Estimated by a model fitted to DFT

We ran estimated r2SCAN+rVV10 on RbAlF$_4$(111) with a Ni(100) overlayer (remark: this method failed a lab check: work of separation) and found that its work of separation is 0.57 J/m². We ran estimated r2SCAN+rVV10 on Bi$_2$O$_3$(010) with a Cr(100) overlayer (remark: this method failed a lab check: work of separation) and found that its work of separation is 1.29 J/m². We ran estimated r2SCAN+rVV10 on W$_5$Si$_3$(110) with a Cu(110) overlayer and found that its work of separation is 4.3 J/m². When Ag$_3$Sn(100) with a CuAl$_2$(101) overlayer is calculated with estimated r2SCAN+rVV10, the work of separation is 1.87 J/m². When CaCN$_2$(01$\bar{1}$2) with a Hf$_5$Te$_4$(100) overlayer is calculated with estimated r2SCAN+rVV10 (remark: this method failed a lab check: work of separation), the work of separation is 0.74 J/m². When KCl(100) with a Cu$_2$CdSiTe$_4$(001) overlayer is calculated with estimated r2SCAN+rVV10, the work of separation is 0.26 J/m². When Co$_3$O$_4$(100) with a Ni(100) overlayer is calculated with estimated r2SCAN+rVV10 (remark: this method failed a lab check: work of separation), the work of separation is 2.99 J/m². We ran estimated r2SCAN+rVV10 on KH(100) with a Be(10$\bar{1}$1) overlayer (remark: this method failed a lab check: work of separation) and found that its work of separation is 0.51 J/m². We ran estimated r2SCAN+rVV10 on GdAlO$_3$(100) with a ZnGa$_2$O$_4$(110) overlayer and found that its work of separation is 1.82 J/m². When Yb(100) with a Pd$_4$S(100) overlayer is calculated with estimated r2SCAN+rVV10, the work of separation is 3.27 J/m². We ran estimated r2SCAN+rVV10 on CaAl$_4$O$_7$(100) with a TaBO$_4$(110) overlayer and found that its work of separation is 1.51 J/m². We ran estimated r2SCAN+rVV10 on Ga$_2$AsP(112) [zincblende (110)] with a Rb$_2$O(110) overlayer and found that its work of separation is 0.59 J/m². When SrSnO$_3$(101) with a LaGaO$_3$(100) overlayer is calculated with estimated r2SCAN+rVV10, the work of separation is 1.77 J/m². When P21/m NbSe3(001) on P63/mmc V2AlC(0001) is calculated with estimated r2SCAN+rVV10, the work of separation is 3.37 J/m². We ran estimated r2SCAN+rVV10 on FeAs$_2$(010) with a hexagonal Si$_3$N$_4$(10$\bar{1}$0) overlayer and found that its work of separation is 1.2 J/m². When P4/nmm BaZrN2(001) on P63/mmc MoTe2(0001) is calculated with estimated r2SCAN+rVV10, the work of separation is 0.5 J/m². We ran estimated r2SCAN+rVV10 on SrCaSi(001) with an ilmenite-type CaSnO$_3$(0001) overlayer and found that its work of separation is 1.09 J/m². We ran estimated r2SCAN+rVV10 on P63/mmc Hf(10-11) on Pnma ZrPtGe(001) and found that its work of separation is 4.25 J/m². When Ba(110) on wolframite-type ZnWO$_4$(010) is calculated with estimated r2SCAN+rVV10 (remark: this method failed a lab check: a work of adhesion's change between two substrates), the work of separation is 1.45 J/m². When CoPt(001) with a FeNi$_3$(100) overlayer is calculated with estimated r2SCAN+rVV10, the work of separation is 4.81 J/m². We ran estimated r2SCAN+rVV10 on Sr$_3$P$_4$(010) with a NiB(010) overlayer (remark: this method failed a lab check: work of separation) and found that its work of separation is 1.25 J/m². When Cmcm YSi(010) on P-3m1 Ag2F(01-11) is calculated with estimated r2SCAN+rVV10, the work of separation is 2.62 J/m². When Ba(110) on Ta-terminated TaN(0001) (tungsten carbide type) is calculated with estimated r2SCAN+rVV10 (remark: this method has passed no lab check, and failed one on pairs that react), the work of separation is 2.17 J/m². We ran estimated r2SCAN+rVV10 on Ti$_2$GaN(10$\bar{1}$1) with a LaTe(100) overlayer and found that its work of separation is 1.42 J/m².